Surrogate-model predictions

Formula & Functional & Remark & Interfacial work of separation [J m-2] \\
\hline
Pm-3m PbTiO3(110) on F-43m SiC(110) & surrogate r²SCAN+rVV10 & - & 3.13 \\
Pnnm RuP₂ (101)/Pa3̄ PtP₂ (100) interface & surrogate r²SCAN+rVV10 & - & 3.42 \\
Im3̄m W (110)/P4/nmm ZrSiS (001) interface & surrogate r²SCAN+rVV10 & - & 2.25 \\
Fddd RuAl2(001) on Fm-3m Na2Se(111) & surrogate r²SCAN+rVV10 & - & 0.54 \\
P3̄m1 Ta₂C (011̄1)/Im3̄m Fe (100) interface & surrogate r²SCAN+rVV10 & - & 4.03 \\
P2₁/c MoO₂ (010)/Fm3̄m Co₂MnSn (111) interface & surrogate r²SCAN+rVV10 & - & 2.49 \\
R3̄m Ti₈C₅ (0001)/Pm3̄m NdB₆ (111) interface & surrogate r²SCAN+rVV10 & - & 3.95 \\
Pmn2₁ Cu₂MgSiSe₄ (010)/Fm3̄m NaCl (100) interface & surrogate r²SCAN+rVV10 & - & 0.22 \\
R3̄c GaF₃ (101̄4)/R3̄m B (112̄0) interface & surrogate r²SCAN+rVV10 & - & 3.23 \\
Fddd TiGe₂ (010)/Pm3̄m SrHg (111) interface & surrogate r²SCAN+rVV10 & - & 1.51 \\
P63/mmc Lu(0001) on P63mc GaN(10-10) & surrogate r²SCAN+rVV10 & this method failed a lab check: work of separation & 3.18 \\
C2/m TaAs₂ (101̄)/I4̄2d CuInSe₂ (101) interface & surrogate r²SCAN+rVV10 & this method failed a lab check: work of separation & 0.49 \\
P6₃/mmc TaS₂ (0001)/P3m1 CuScS₂ (112̄0) interface & surrogate r²SCAN+rVV10 & this method failed a lab check: work of separation & 0.55 \\
Im-3m W(111) on Pm-3m NbIr3(110) & surrogate r²SCAN+rVV10 & - & 6.52 \\
Ca (111)/C54-structured TiSi₂ (010) & surrogate r²SCAN+rVV10 & this method has passed no lab check, and failed one on pairs that react & 2.03 \\
Pm3̄n Nb₃Sn (110)/R3̄m RbSmO₂ (101̄4) interface & surrogate r²SCAN+rVV10 & this method failed a lab check: work of separation & 1.46 \\